| formula | space group | system | theory | energy required to interchange two atoms on nearby lattice sites [eV] |
|---|---|---|---|---|
| AuAs3 | Im-3 | As and Au on each other's sites, charge: 0 | ML-r2SCAN meta-GGA | 1.1 |